A fitted model's guesses for materials that may not exist (not calculations)

ML-r2SCAN run on a-SiO₂/(Gd,La)O_x/a-HfO₂ (Gd:La = 50:50 in the interlayer) (remark: a learned potential made the glass; this method failed a lab check; the HfO2 is largely crystalline) finished: threshold-voltage change (ΔV_TH) = -0.561 V
ML-r²SCAN+rVV10 run on NaSrSnNbO6 (P21) finished: effective hole mass = 3.6 mₑ
ML-r2SCAN run on ZnSi₁₀Pt₃₆Rh₃ (P2₁) finished: bulk modulus B_0 = 236 GPa
ML-r2SCAN run on Pb₄PtIr₃O₁₃ (R3m), (011̄5) facet finished: WF = 5.29 eV
ML-r2SCAN run on ordered Tb₄Al₂.₅Ga₂.₅ (Pmmn) finished: electrical resistivity at 300 K = 160 μΩ-cm
ML-r²SCAN+rVV10 run on Mn₅Ti₄Se (Immm) finished: bulk modulus B_0 = 83 GPa
ML-r²SCAN+rVV10 run on NaMo3Se3 (Pnma) finished: Drude plasma frequency = 1.70 eV
an ML model of the study of a defect (r²SCAN, against HSE06's band edges) run on Ruddlesden–Popper Sr₄Ti₃O₁₀, Mo at the Ti position (remark: further charges may be stable) finished: ΔH_f of the defect at E_F = E_VBM + E_g/2 in its most favorable growth limit = -1.65 eV
ML-r²SCAN, quasi-harmonic to first order run on MgZrCu₂ (P4mm) finished: r2SCAN-calculated average linear thermal expansivity at T = 300 K = 13.9 ppm/K
ML-r2SCAN run on Rb₃GaO₃ (C2/m) finished: electron effective mass m* = 0.40 mₑ
ML-r²SCAN+U run on C13H14O3S (P-1), (102) surface, from the bulk band edges finished: IP = 5.69 eV
ML-r²SCAN+rVV10 run on hexagonal Ti₂AlC(0001)/orthorhombic Sc₂Te₃(001) (remark: this method failed a lab check) finished: W_sep = 2.20 J/m^2